- orthorhombic CsCuTiSeO2 (Cmcm, no. 63): ML-r2SCAN+rVV10 shear modulus 24.9 GPa